| Crystal | Method | Remark | Result |
|---|---|---|---|
| InGaSb2 (001) [zincblende (100)] on a NaTmS2 (10-14) substrate | ML-r2SCAN+rVV10 with HSE06 band edges | 4f levels left out | Ev(InGaSb2) - Ev(NaTmS2) 2.4 eV |
| cubic LaAlO3 (110) on a Bi2SiO5 (110) substrate | ML-r2SCAN+rVV10 with HSE06 band edges | - | Ev(LaAlO3) - Ev(Bi2SiO5) -0.2 eV |
| BP (110) on an AlAs (110) substrate | ML-r2SCAN+rVV10 with HSE06 band edges | - | Ev(BP) - Ev(AlAs) 0.5 eV |
| rhombohedral GeTe (11-20) on a NbBO4 (110) substrate | ML-r2SCAN+rVV10 with HSE06 band edges | - | Ev(GeTe) - Ev(NbBO4) 3.9 eV |
| Cu2CdSiSe4 (010) on a Ca4Sb2O (001) substrate, fit 2 | ML-r2SCAN+rVV10 with HSE06 band edges | - | Ev(Cu2CdSiSe4) - Ev(Ca4Sb2O) -1.1 eV |
| cubic HfO2 (110) on a CaMoO4 (101) substrate | ML-r2SCAN+rVV10 with HSE06 band edges | - | Ev(HfO2) - Ev(CaMoO4) 1.1 eV |
| CsPbCl3 (100) on a Cs2HgO2 (001) substrate | ML-r2SCAN+rVV10 with HSE06 band edges | - | Ev(CsPbCl3) - Ev(Cs2HgO2) 1.5 eV |
| P4/nmm LaOF(001) on I41/amd In2S3(001) | ML-r2SCAN+rVV10 with HSE06 band edges | - | Ev(LaOF) - Ev(In2S3) -0.8 eV |
| P-3m1 MgCl2(0001) on I-4 ZnGa2Te4(100) | ML-r2SCAN+rVV10 with HSE06 band edges | - | Ev(MgCl2) - Ev(ZnGa2Te4) -3.2 eV |
| KCl (100) on a rhombohedral BaTiO3 (11-20) substrate | ML-r2SCAN+rVV10 with HSE06 band edges | - | Ev(KCl) - Ev(BaTiO3) -0.8 eV |
| Pnma BaCl2(001) on R-3m MgCN2(01-12) | ML-r2SCAN+rVV10 with HSE06 band edges | - | Ev(BaCl2) - Ev(MgCN2) -1.3 eV |
| Ar (100) on a Si (111) substrate, fit 4 | ML-r2SCAN+rVV10 with HSE06 band edges | - | Ev(Ar) - Ev(Si) -5.7 eV |
| BaSe (100) on a MgS (100) substrate, fit 2 | ML-r2SCAN+rVV10 with HSE06 band edges | - | Ev(BaSe) - Ev(MgS) 0.5 eV |
| I4/mmm Na2HgO2(001) on P63/mmc Zr2N2S(0001) | ML-r2SCAN+rVV10 with HSE06 band edges | - | Ev(Na2HgO2) - Ev(Zr2N2S) -0.9 eV |
| Cmce P(010) on Fm-3m HfO2(111) | ML-r2SCAN+rVV10 with HSE06 band edges | - | Ev(P) - Ev(HfO2) 3.3 eV |
| Cu2ZnSiTe4 (103) on a 4H SiC (10-10) substrate | ML-r2SCAN+rVV10 with HSE06 band edges | - | Ev(Cu2ZnSiTe4) - Ev(SiC) 1.4 eV |
| ThNiSn (110) on a Si3Ge (110) [diamond structure (100)] substrate | ML-r2SCAN+rVV10 with HSE06 band edges | - | Ev(ThNiSn) - Ev(Si3Ge) 0.1 eV |
| WSe2 (0001) on a K3Sb (0001) substrate | ML-r2SCAN+rVV10 with HSE06 band edges | - | Ev(WSe2) - Ev(K3Sb) -0.9 eV |
| K3Sb (0001) on an AuBr (001) substrate | ML-r2SCAN+rVV10 with HSE06 band edges | - | Ev(K3Sb) - Ev(AuBr) 1.5 eV |
| HfO2 (001) (Pbca) on a rhombohedral Ga2O3 (10-11) substrate | ML-r2SCAN+rVV10 with HSE06 band edges | - | Ev(HfO2) - Ev(Ga2O3) 0.1 eV |
| Fm-3m RbF(100) on I-42m Cu2ZnGeS4(001) | ML-r2SCAN+rVV10 with HSE06 band edges | - | Ev(RbF) - Ev(Cu2ZnGeS4) -3.8 eV |
| Gd3GaO6 (110) on a SnO2 (100) substrate | ML-r2SCAN+rVV10 with HSE06 band edges | 4f levels left out | Ev(Gd3GaO6) - Ev(SnO2) 1.1 eV |
| SrO (100) on a WSe2 (0001) substrate | ML-r2SCAN+rVV10 with HSE06 band edges | - | Ev(SrO) - Ev(WSe2) -0.1 eV |
| AgScO2 (01-12) on a Te (10-10) substrate | ML-r2SCAN+rVV10 with HSE06 band edges | - | Ev(AgScO2) - Ev(Te) -1.4 eV |
| ZnCr2O4 (111) on a WSe2 (0001) substrate, fit 2 | ML-r2SCAN+rVV10 with HSE06 band edges | - | Ev(ZnCr2O4) - Ev(WSe2) -1.3 eV |
| CaCl2 (010) on a MgS (100) substrate, fit 2 | ML-r2SCAN+rVV10 with HSE06 band edges | - | Ev(CaCl2) - Ev(MgS) -2.0 eV |
| hexagonal BN (0001) on an AlNbO4 (110) substrate, fit 2 | ML-r2SCAN+rVV10 with HSE06 band edges | - | Ev(BN) - Ev(AlNbO4) 1.5 eV |
| GaBO3 (10-11) on an As2Se3 (010) substrate | ML-r2SCAN+rVV10 with HSE06 band edges | - | Ev(GaBO3) - Ev(As2Se3) -3.0 eV |
| Fm-3m LiBr(100) on P-4m2 AlInAs2(001) [zincblende (100)] | ML-r2SCAN+rVV10 with HSE06 band edges | - | Ev(LiBr) - Ev(AlInAs2) -2.6 eV |
| Cmc21 Al4CO4(110) on P42/mnm SnO2(110), fit 4 | ML-r2SCAN+rVV10 with HSE06 band edges | - | Ev(Al4CO4) - Ev(SnO2) 1.3 eV |
| R3c LiTaO3(11-20) on R-3c CaCO3(0001) | ML-r2SCAN+rVV10 with HSE06 band edges | - | Ev(LiTaO3) - Ev(CaCO3) -0.6 eV |
| ScAlN2 (100) [wurtzite (11-20)] on a KLuS2 (10-11) substrate | ML-r2SCAN+rVV10 with HSE06 band edges | - | Ev(ScAlN2) - Ev(KLuS2) 0.6 eV |